Estimates for ideal, clean interfaces

Crystal & Theory & Remark & Work of separation [J/m2] \\
\hline
ScPdSb(100) [F$\bar{4}$3m] grown on BaF$_{2}$(110) [Fm$\bar{3}$m] & surrogate r2SCAN+rVV10 & - & 0.79 \\
Cu$_{3}$Au(100) [Pm$\bar{3}$m] grown on La$_{2}$Pd$_{2}$O$_{5}$(100) [P4$_{2}$/m] & surrogate r2SCAN+rVV10 & this method failed a lab check: work of separation & 1.39 \\
Ga(010) bonded to OsB$_{2}$(210) & surrogate r2SCAN+rVV10 & this method has passed no lab check, and failed one on pairs that react & 2.44 \\
Pt(100) [Fm$\bar{3}$m] grown on YB$_{12}$(100) [Fm$\bar{3}$m] & surrogate r2SCAN+rVV10 & - & 4.99 \\
CuPd(110) bonded to BaWO$_{4}$(101) & surrogate r2SCAN+rVV10 & this method failed a lab check: a work of adhesion's change between two substrates & 0.64 \\
Sr$_{2}$TiO$_{4}$(001) [I4/mmm] grown on Cu$_{2}$CdSnS$_{4}$(001) [I$\bar{4}$2m] & surrogate r2SCAN+rVV10 & - & 0.81 \\
OsSi(110) [P2$_{1}$3] grown on ZrSe$_{3}$(001) [P2$_{1}$/m] & surrogate r2SCAN+rVV10 & - & 1.01 \\
VB(010) [Cmcm] grown on MoTe$_{2}$(0001) [P6$_{3}$/mmc] & surrogate r2SCAN+rVV10 & this method failed a lab check: work of separation & 1.85 \\
Re(10$\bar{1}$0) [P6$_{3}$/mmc] grown on Li(100) [Im$\bar{3}$m] & surrogate r2SCAN+rVV10 & - & 2.68 \\
P63/mmc Co(0001) on Pnma IrSi(010) & surrogate r2SCAN+rVV10 & - & 3.95 \\
Lu$_{2}$WO$_{6}$(001) [P2/c] grown on CuAlS$_{2}$(110) [I$\bar{4}$2d] & surrogate r2SCAN+rVV10 & - & 1.76 \\
Cu$_{3}$Ge(001) [Pmmn] grown on Cu$_{6}$Sn$_{5}$(110) [C2/c] & surrogate r2SCAN+rVV10 & - & 2.25 \\
Fm-3m LaH2(110) on P4mm PbTiO3(100) & surrogate r2SCAN+rVV10 & this method failed a lab check: work of separation & 2.1 \\
SrSn(111) [Cmcm] grown on TaP(103) [I4$_{1}$md] & surrogate r2SCAN+rVV10 & - & 1.46 \\
YH$_{2}$(110) [Fm$\bar{3}$m] grown on CuAlS$_{2}$(110) [I$\bar{4}$2d] & surrogate r2SCAN+rVV10 & this method failed a lab check: work of separation & 1.53 \\
WC(10$\bar{1}$1) [P$\bar{6}$m2] grown on WB$_{2}$(0001) [P6$_{3}$/mmc] & surrogate r2SCAN+rVV10 & - & 5.69 \\
AuZn(110) [Pm$\bar{3}$m] grown on NdMg$_{2}$(100) [Fd$\bar{3}$m] & surrogate r2SCAN+rVV10 & - & 2.36 \\
YCuS$_{2}$(001) [Pnma] grown on Ge(111) [Fd$\bar{3}$m] & surrogate r2SCAN+rVV10 & - & 0.9 \\
Fddd TiSi2(001) on Pm-3m Cu3Au(111) & surrogate r2SCAN+rVV10 & - & 2.93 \\
SrSn(001) [Cmcm] grown on NdSb(100) [Fm$\bar{3}$m] & surrogate r2SCAN+rVV10 & - & 0.84 \\
Cmcm SrSn(010) on Fm-3m VH2(111) & surrogate r2SCAN+rVV10 & - & 0.91 \\
SrSe(100) [Fm$\bar{3}$m] grown on B$_{4}$C(010) [Cm] & surrogate r2SCAN+rVV10 & - & 1.27 \\
CoO(100) [Fm$\bar{3}$m] grown on Te(10$\bar{1}$0) [P3$_{1}$21] & surrogate r2SCAN+rVV10 & - & 0.58 \\
Ta$_{2}$C(0001) [P$\bar{3}$m1] grown on RuGa$_{2}$(001) [Fddd] & surrogate r2SCAN+rVV10 & this method failed a lab check: work of separation & 4.71 \\